Estimated by a model fitted to DFT

compound, method, remark, separation work [J/m2]
Pd(110) (Fm-3m) deposited on Ca2PI(0001) (R-3m), ML-predicted r2SCAN+rVV10, this method failed a lab check: work of separation, 1.04
Ru5Si3(010) (Pbam) deposited on SrWO4(001) (I41/a), ML-predicted r2SCAN+rVV10, this method failed a lab check: work of separation, 0.92
Pm-3m YAg(110) on P42/mnm MoO2(101), ML-predicted r2SCAN+rVV10, -, 2.99
Zr2Si(001) (I4/mcm) deposited on Mn2Au(103) (I4/mmm), ML-predicted r2SCAN+rVV10, -, 3
RbI(100) (Fm-3m) deposited on FeS2(100) (Pa-3), ML-predicted r2SCAN+rVV10, -, 0.36
FeCo(110) (Pm-3m) deposited on MgPd(110) (Pm-3m), ML-predicted r2SCAN+rVV10, -, 3.25
NdGa2(0001) (P6/mmm) deposited on GeTe(110) (Fm-3m), ML-predicted r2SCAN+rVV10, this method failed a lab check: work of separation, 1.9
TiSb2(112) (I4/mcm) deposited on ZrIr3(111) (Pm-3m), ML-predicted r2SCAN+rVV10, -, 3.43